At the ML-r2SCAN level, orthorhombic Sr3BaB8Se16 (space group Pnma) shows a formation enthalpy of -0.82 eV per atom.
At the ML-r2SCAN+U level, a neutral O vacancy in Cu2RuO6 (space group P1) (O-rich) shows a defect formation enthalpy ΔH_f of 0.21 eV.
At the ML-r2SCAN+rVV10 level, orthorhombic Po2SO7 (space group Pmn21) shows an isotope-pure κ_ph at T = 300 K, averaged over directions (BTE, r2SCAN) of 1.45 W/m·K.
According to ML-r2SCAN+U+rVV10, trigonal CrNaCs2F6 (space group P-3m1) has an effective mass of holes of 48 mₑ.
According to ML-r2SCAN, amorphous Si42Y33Sc16Al9 oxide (remark: a learned potential made the glass) has a ΔE_f of -3.37 eV per atom.
At the ML-r2SCAN level, an amorphous SiO2/HfO2 stack with an oxide layer whose cations are 50% silver and 50% germanium (remark: a learned potential made the glass; this method failed a lab check; the HfO2 is largely crystalline) shows a gate threshold voltage shift of -0.710 V.
According to ML-r2SCAN+rVV10 with HSE06 band edges, the HfTe2/monolayer MoTe2 contact (remark: this method failed a lab check) has a Schottky barrier height for electrons of 1.10 eV.
According to ML-r2SCAN, trigonal Al2CuS4 (space group P3m1) has an incompressibility of 65 GPa.